Machine-learning estimates, not calculations

* cubic Co(110)/rhombohedral AlF₃(112̄0) interface: ML-r²SCAN+rVV10 (remark: this method failed a lab check: work of separation) work per unit area to separate the interface into two free surfaces 0.5 J/m2
* hexagonal Cd(101̄1)/cubic Pt(100) interface: ML-r²SCAN+rVV10 work per unit area to separate the interface into two free surfaces 3.7 J/m2